Surrogate-model predictions

ML-r2SCAN+rVV10 gives Pd(111) on CaTiO3(001) (orthorhombic perovskite structure) (remark: this method failed a lab check: a work of adhesion's change between two substrates) a work of separation W_sep of 1.18 J/m^2. ML-r2SCAN+rVV10 gives Pt2Te3 (0001) [R-3m] with a Ta2N (0001) [P-31m] overlayer a work of separation W_sep of 2.22 J/m^2. ML-r2SCAN+rVV10 gives SiSe2 (010) [Ibam] with a TlInSe2 (211) [I4/mcm] overlayer a work of separation W_sep of 0.22 J/m^2. ML-r2SCAN+rVV10 predicts that HfB2 (10-11) [P6/mmm] with a Ni3P (110) [I-4] overlayer has a work of separation W_sep of 3.18 J/m^2. ML-r2SCAN+rVV10 gives Pnma Ni2Ge(100) on Fm-3m CaF2(110) (remark: this method failed a lab check: work of separation) a work of separation W_sep of 0.72 J/m^2. ML-r2SCAN+rVV10 gives AlN (10-10) [P63mc] with a Pt2B (0001) [P63/mmc] overlayer (remark: this method failed a lab check: work of separation) a work of separation W_sep of 2.61 J/m^2. ML-r2SCAN+rVV10 predicts that Au (111) bonded to NbO (110) (remark: this method has passed no lab check, and failed one on pairs that react) has a work of separation W_sep of 2.5 J/m^2. ML-r2SCAN+rVV10 gives NbN (10-10) [P-6m2] with a ZrRh3 (100) [Pm-3m] overlayer a work of separation W_sep of 3.35 J/m^2. ML-r2SCAN+rVV10 predicts that P63/mcm Nb5N6(0001) on P4/mmm TiAl(001) has a work of separation W_sep of 2.09 J/m^2. ML-r2SCAN+rVV10 gives AuZn (100) [Pm-3m] with a V (110) [Im-3m] overlayer a work of separation W_sep of 3.56 J/m^2. ML-r2SCAN+rVV10 gives CdSe (110) [F-43m] with a NaBr (100) [Fm-3m] overlayer a work of separation W_sep of 0.33 J/m^2. ML-r2SCAN+rVV10 predicts that C (100) [Fd-3m] with a Nb3B4 (001) [Immm] overlayer (remark: this method failed a lab check: work of separation) has a work of separation W_sep of 4.23 J/m^2. ML-r2SCAN+rVV10 gives C (0001) [P63/mmc] with a ThN (100) [Fm-3m] overlayer a work of separation W_sep of 1.25 J/m^2. ML-r2SCAN+rVV10 predicts that SrCaGe (001) [Pnma] with a LaRu2 (111) [Fd-3m] overlayer (remark: this method failed a lab check: work of separation) has a work of separation W_sep of 1.71 J/m^2. ML-r2SCAN+rVV10 predicts that Fe2B (001) [I4/mcm] with a Li (110) [Im-3m] overlayer has a work of separation W_sep of 2.63 J/m^2. ML-r2SCAN+rVV10 gives Mo3Al2C (100) [P4132] with a TiRe (100) [Pm-3m] overlayer a work of separation W_sep of 6.51 J/m^2. ML-r2SCAN+rVV10 gives P-31c Ti6O(10-10) on P6/mmm TaB2(0001) a work of separation W_sep of 6.77 J/m^2. ML-r2SCAN+rVV10 gives P3m1 CuScS2(11-20) on F-43m NbRuSb(100) a work of separation W_sep of 1.88 J/m^2. ML-r2SCAN+rVV10 gives SrSn2As2 (0001) [R-3m] with a NdCd (110) [Pm-3m] overlayer a work of separation W_sep of 1.13 J/m^2. ML-r2SCAN+rVV10 predicts that AuSn (0001) [P63/mmc] with a Bi4Se3 (0001) [R-3m] overlayer has a work of separation W_sep of 1.02 J/m^2. ML-r2SCAN+rVV10 predicts that ThP (100) [Fm-3m] with a TaN (10-10) [P-6m2] overlayer has a work of separation W_sep of 1.69 J/m^2. ML-r2SCAN+rVV10 gives TbPO4 (100) [I41/amd] with a WSi2 (101) [I4/mmm] overlayer (remark: this method failed a lab check: work of separation) a work of separation W_sep of 0.88 J/m^2. ML-r2SCAN+rVV10 gives Al3Sc (111) bonded to TaN-terminated Ta2N (−12−11) (remark: this method has passed no lab check, and failed one on pairs that react) a work of separation W_sep of 3.09 J/m^2. ML-r2SCAN+rVV10 predicts that Sb2Te3 (0001) [R-3m] with a Ba3As2O8 (0001) [R-3m] overlayer has a work of separation W_sep of 0.25 J/m^2.